# Output of a DFT surrogate for possibly hypothetical materials

When YHf2Ir3 [P4/mmm] is calculated with ML-DFT (r2SCAN), the N(EF) with SOC is 0.549 per eV per atom.
When Mo3V2ZrB4 [Amm2, #38] is calculated with ML-DFT (r2SCAN) (remark: probably metallic, and in good metals electrons carry most of the heat), the minimum phonon thermal conductivity is 1.99 W/m·K.
When Si15NbO32 [I222, #23] is calculated with ML-DFT (r2SCAN), the mass density is 2.57 g/cm3.
When a film of CeO2(110) on K2PtCl6(100) is calculated with ML-r2SCAN+rVV10, the shortest nearest-neighbor distance across the interface is 2.86 Å.
When Zn8Mg3Sc [P3m1, #156] is calculated with ML-DFT (r2SCAN), the cohesive energy Ec is 1.94 eV/atom.
When TiGeO4 [P-1, #2] is calculated with ML-DFT (r2SCAN), the zero-point energy (ZPE) is 79 meV per atom.
When BeSiS3 [P4_2/mnm, #136] is calculated with ML-r2SCAN+rVV10, the hole DOS mass mdh is 2.72 mₑ.
We ran ML-DFT (r2SCAN) on NiHf4B [P4/mcc, #124] and found that its elastic modulus c33 is 211 GPa.